Q: What does ML-DFT (PBEsol) give for ZnCo₃Ni₃₂ in No. 71?
A: The mean atomic volume is 10 Å³ per atom.

Task: estimate the ML-r2SCAN meta-GGA result for La₂ZnZrO₆ in No. 148.
Answer: mean atomic volume 13 Å³ per atom

Task: estimate the ML-r2SCAN meta-GGA result for BaY₂Ni in No. 71.
Answer: mean atomic volume 33 Å³ per atom

Q: What does ML-r2SCAN meta-GGA give for LiCaMgGeN₃ in No. 12?
A: The mean atomic volume is 12 Å³ per atom.

Task: estimate the ML-r2SCAN meta-GGA result for KNa3(SeO3)2 in P-3.
Answer: mean atomic volume 15 Å³ per atom

Q: What does ML-r2SCAN meta-GGA give for MgLiSi₂O₆ in No. 61?
A: The mean atomic volume is 11 Å³ per atom.

Task: estimate the ML-r2SCAN meta-GGA result for ordered Cs₀.₅Rb₀.₅GaAg₂F₆ in No. 8.
Answer: mean atomic volume 15 Å³ per atom

Q: What does ML-r2SCAN meta-GGA give for VCa₆Si₂ in No. 123?
A: The mean atomic volume is 30 Å³ per atom.